Properties predicted by machine learning for real and hypothetical materials (not calculations):

Sr2Zr3Al (No. 108) / ML-r2SCAN meta-GGA / Poisson's ratio: 0.26
ZrCu2 (Fd-3m) / ML-r2SCAN meta-GGA / Poisson's ratio: 0.31